Estimated by a model fitted to DFT

## cubic diiridium phosphide (110)/tetragonal tetrapalladium sulfide (100)
ML-estimated r2SCAN+rVV10 results
work of separation (WoS): 3.45 J m⁻²